| Crystal | Space group | Functional | Bulk modulus [GPa] |
|---|---|---|---|
| MnSnZrS₃ | Cmcm, No. 63 | ML-r2SCAN meta-GGA | 39 |
| Hf4Al3C6 | P63/mmc | ML-r2SCAN meta-GGA | 218 |